Learned estimates of DFT results for possibly hypothetical materials.

ML-r2SCAN+rVV10 with HSE06 band edges run on La(111) on Al2O3(01−12) (corundum structure) finished: n-type barrier height = 3.1 eV